Properties predicted by machine learning for possibly hypothetical materials

Ba<sub>2</sub>SrY<sub>3</sub>Ag<sub>3</sub>S<sub>9</sub> in P3m1 by ML-r²SCAN+rVV10 -> bulk modulus B 62 GPa
CoNbF<sub>7</sub> in Pa-3 by ML-r²SCAN -> bulk modulus B 36.5 GPa
Er<sub>2</sub>GaSe<sub>4</sub> in R-3m by ML-r²SCAN+rVV10 -> bulk modulus B 35.1 GPa
MgRh4Ge3 in I4/mmm by ML-r²SCAN -> bulk modulus B 187 GPa
SnNb<sub>2</sub>S<sub>4</sub> in Pbcm by ML-r²SCAN -> bulk modulus B 61 GPa
Ba<sub>2</sub>CaCo<sub>6</sub>P<sub>6</sub> in Pnnm by ML-r²SCAN -> bulk modulus B 92 GPa
Nd<sub>4</sub>NiGe<sub>3</sub>O<sub>13</sub> in P6<sub>3</sub> by ML-r²SCAN -> bulk modulus B 119 GPa
half-Heusler DyNiSb by ML-r²SCAN -> bulk modulus B 100 GPa
YbMgAu in Pnma by ML-LDA -> bulk modulus B 70 GPa
NiGa2O4 in Imma by ML-r²SCAN+U -> bulk modulus B 211 GPa
NaZnAs in P4/nmm by ML-r²SCAN+rVV10 -> bulk modulus B 45.4 GPa
RbMgCl<sub>3</sub> in P6<sub>3</sub>/mmc by ML-r²SCAN+U -> bulk modulus B 22.2 GPa